Estimates from a network trained on simulations (not calculations):

Task: estimate the ML-r2SCAN+rVV10 result for tetragonal ordered Ga₀.₅In₀.₅Te (No. 123).
Answer: shear modulus 22 GPa